A fitted model's guesses for materials that may not exist (not calculations).

Q: What does ML-r2SCAN+rVV10 give for bilayer MgCl2 (remark: this method failed a lab check)?
A: The work of separation W_sep is 0.168 J/m^2.

Q: What does ML-r2SCAN+rVV10 give for the Mg2Ga2Te5 homobilayer (remark: this method failed a lab check)?
A: The work of separation W_sep is 0.245 J/m^2.

Task: estimate the ML-r2SCAN+rVV10 result for the GaSeS3 homobilayer (remark: this method failed a lab check).
Answer: work of separation W_sep 0.269 J/m^2

Q: What does ML-r2SCAN+rVV10 give for the TaCo2Te2 homobilayer (remark: this method failed a lab check)?
A: The work of separation W_sep is 0.378 J/m^2.

Task: estimate the ML-r2SCAN+rVV10 result for the NbTe2I2 homobilayer (remark: this method failed a lab check).
Answer: work of separation W_sep 0.238 J/m^2

Task: estimate the ML-r2SCAN+rVV10 result for the CsIO3 homobilayer (remark: this method failed a lab check).
Answer: work of separation W_sep 0.439 J/m^2

Q: What does ML-r2SCAN+rVV10 give for bilayer SnI4 (remark: this method failed a lab check)?
A: The work of separation W_sep is 0.185 J/m^2.

Q: What does ML-r2SCAN+rVV10 give for bilayer Sb2Te2S (remark: this method failed a lab check)?
A: The work of separation W_sep is 0.309 J/m^2.

Q: What does ML-r2SCAN+rVV10 give for the TaP homobilayer (remark: this method failed a lab check)?
A: The work of separation W_sep is 0.443 J/m^2.

Task: estimate the ML-r2SCAN+rVV10 result for the MoMnSO6 homobilayer (remark: this method failed a lab check).
Answer: work of separation W_sep 0.409 J/m^2

Q: What does ML-r2SCAN+rVV10 give for bilayer TiSnTe (remark: this method failed a lab check)?
A: The work of separation W_sep is 0.442 J/m^2.

Q: What does ML-r2SCAN+rVV10 give for bilayer InGeTe3 (remark: this method failed a lab check)?
A: The work of separation W_sep is 0.264 J/m^2.

Task: estimate the ML-r2SCAN+rVV10 result for the Ta2AgSe4 homobilayer (remark: this method failed a lab check).
Answer: work of separation W_sep 0.400 J/m^2

Q: What does ML-r2SCAN+rVV10 give for the NbTe3 homobilayer (remark: this method failed a lab check)?
A: The work of separation W_sep is 0.409 J/m^2.

Q: What does ML-r2SCAN+rVV10 give for the ClS2 homobilayer (remark: this method failed a lab check)?
A: The work of separation W_sep is 0.220 J/m^2.

Q: What does ML-r2SCAN+rVV10 give for the CdBr(OH) homobilayer (remark: this method failed a lab check)?
A: The work of separation W_sep is 0.279 J/m^2.

Q: What does ML-r2SCAN+rVV10 give for the Sr2FeO3I homobilayer (remark: this method failed a lab check)?
A: The work of separation W_sep is 0.295 J/m^2.

Q: What does ML-r2SCAN+rVV10 give for the MoSiTe homobilayer (remark: this method failed a lab check)?
A: The work of separation W_sep is 0.380 J/m^2.

Q: What does ML-r2SCAN+rVV10 give for bilayer FeOCl (remark: this method failed a lab check)?
A: The work of separation W_sep is 0.222 J/m^2.

Task: estimate the ML-r2SCAN+rVV10 result for the As2O3 homobilayer (remark: this method failed a lab check).
Answer: work of separation W_sep 0.285 J/m^2

Q: What does ML-r2SCAN+rVV10 give for the HgCdAsBr homobilayer (remark: this method failed a lab check)?
A: The work of separation W_sep is 0.356 J/m^2.

Task: estimate the ML-r2SCAN+rVV10 result for bilayer Nb2PdTe6 (remark: this method failed a lab check).
Answer: work of separation W_sep 0.360 J/m^2

Q: What does ML-r2SCAN+rVV10 give for bilayer TaOsTe4 (remark: this method failed a lab check)?
A: The work of separation W_sep is 0.364 J/m^2.

Task: estimate the ML-r2SCAN+rVV10 result for bilayer Li2WS4 (remark: this method failed a lab check).
Answer: work of separation W_sep 0.179 J/m^2

Task: estimate the ML-r2SCAN+rVV10 result for the Cu2WS4 homobilayer (remark: this method failed a lab check).
Answer: work of separation W_sep 0.274 J/m^2

Task: estimate the ML-r2SCAN+rVV10 result for bilayer CoTe (remark: this method failed a lab check).
Answer: work of separation W_sep 0.368 J/m^2

Task: estimate the ML-r2SCAN+rVV10 result for the Cu2S homobilayer (remark: this method failed a lab check).
Answer: work of separation W_sep 0.403 J/m^2

Task: estimate the ML-r2SCAN+rVV10 result for the TiNBr homobilayer (remark: this method failed a lab check).
Answer: work of separation W_sep 0.245 J/m^2

Task: estimate the ML-r2SCAN+rVV10 result for bilayer SeO2 (remark: this method failed a lab check).
Answer: work of separation W_sep 0.340 J/m^2

Task: estimate the ML-r2SCAN+rVV10 result for the ThRuSe4 homobilayer (remark: this method failed a lab check).
Answer: work of separation W_sep 0.351 J/m^2

Task: estimate the ML-r2SCAN+rVV10 result for the CaTiBr6 homobilayer (remark: this method failed a lab check).
Answer: work of separation W_sep 0.209 J/m^2

Q: What does ML-r2SCAN+rVV10 give for the ScHCl homobilayer (remark: this method failed a lab check)?
A: The work of separation W_sep is 0.232 J/m^2.